{"formula": "La12Sb3AsO28", "sg": "C2/m", "case": "T/K = 300", "xc": "ML-r2SCAN", "lattice contribution to the thermal diffusivity [mm²/s]": 1.5}
{"formula": "AcTe6Cl3", "sg": "R-3c", "case": "T/K = 300", "xc": "ML-r2SCAN+rVV10", "lattice contribution to the thermal diffusivity [mm²/s]": 0.6}
{"formula": "Cr2Ga4B9As2P15", "sg": "I-42d", "case": "T/K = 300", "xc": "ML-r2SCAN", "lattice contribution to the thermal diffusivity [mm²/s]": 23}
{"formula": "Li4Al3Ge3O12Cl", "sg": "P-43n", "case": "T/K = 300", "xc": "ML-r2SCAN", "lattice contribution to the thermal diffusivity [mm²/s]": 3.9}
{"formula": "Li4MnSi2S7", "sg": "Cc", "case": "T/K = 300", "xc": "ML-r2SCAN", "lattice contribution to the thermal diffusivity [mm²/s]": 2.6}
{"formula": "Cs3Y2I9", "sg": "C2/c", "case": "T/K = 300", "xc": "ML-r2SCAN", "lattice contribution to the thermal diffusivity [mm²/s]": 0.28}
{"formula": "Na4NiPtO4", "sg": "Pmmm", "case": "at 300 K", "xc": "ML-r2SCAN", "lattice contribution to the thermal diffusivity [mm²/s]": 5}
{"formula": "Ba9Sr3In2O18", "sg": "P-1", "case": "T/K = 300", "xc": "ML-r2SCAN", "lattice contribution to the thermal diffusivity [mm²/s]": 0.6}
{"formula": "MnGaInO6", "sg": "P4_2nm", "case": "T/K = 300", "xc": "ML-r2SCAN+U", "lattice contribution to the thermal diffusivity [mm²/s]": 2.6}
{"formula": "PrOF", "sg": "R-3m", "case": "T/K = 300", "xc": "ML-r2SCAN", "lattice contribution to the thermal diffusivity [mm²/s]": 3.4}
{"formula": "BaAgYSe3", "sg": "P-1", "case": "T/K = 300", "xc": "ML-r2SCAN+rVV10", "lattice contribution to the thermal diffusivity [mm²/s]": 0.9}
{"formula": "Ga4SbAsP2", "sg": "I-42d", "case": "T/K = 300", "xc": "ML-r2SCAN", "lattice contribution to the thermal diffusivity [mm²/s]": 17}
{"formula": "Li3TaTe2Se2", "sg": "Cmm2", "case": "at 300 K", "xc": "ML-r2SCAN+rVV10", "lattice contribution to the thermal diffusivity [mm²/s]": 1.6}
{"formula": "AuAsSe4", "sg": "C2/c", "case": "at 300 K", "xc": "ML-r2SCAN", "lattice contribution to the thermal diffusivity [mm²/s]": 1.0}
{"formula": "RbMgCrBr6", "sg": "P-31c", "case": "T/K = 300", "xc": "ML-r2SCAN+rVV10", "lattice contribution to the thermal diffusivity [mm²/s]": 0.6}
{"formula": "NaSrF3", "sg": "Pm-3m", "case": "at 300 K", "xc": "ML-r2SCAN", "lattice contribution to the thermal diffusivity [mm²/s]": 1.2}
{"formula": "Ca2YTaN4", "sg": "Pmn21", "case": "at 300 K", "xc": "ML-r2SCAN", "lattice contribution to the thermal diffusivity [mm²/s]": 8}
{"formula": "Mg2HfSnO6", "sg": "P2_1/c", "case": "T/K = 300", "xc": "ML-r2SCAN", "lattice contribution to the thermal diffusivity [mm²/s]": 1.5}
{"formula": "CdNiP2O7", "sg": "P-1", "case": "at 300 K", "xc": "ML-r2SCAN+U", "lattice contribution to the thermal diffusivity [mm²/s]": 1.1}
{"formula": "YInCF2", "sg": "P3m1", "case": "T/K = 300", "xc": "ML-r2SCAN", "lattice contribution to the thermal diffusivity [mm²/s]": 1.6}
{"formula": "La4Mg2V2Pb2O15", "sg": "P21/c", "case": "at 300 K", "xc": "ML-r2SCAN+U", "lattice contribution to the thermal diffusivity [mm²/s]": 0.7}
{"formula": "Sr3Fe2O4Br2", "sg": "I4/mmm", "case": "T/K = 300", "xc": "ML-r2SCAN+U", "lattice contribution to the thermal diffusivity [mm²/s]": 1.7}
{"formula": "AgMg2YSe4", "sg": "Cm", "case": "at 300 K", "xc": "ML-r2SCAN+rVV10", "lattice contribution to the thermal diffusivity [mm²/s]": 0.7}
{"formula": "Te3Si", "sg": "P-4m2", "case": "T/K = 300", "xc": "ML-r2SCAN", "lattice contribution to the thermal diffusivity [mm²/s]": 2.7}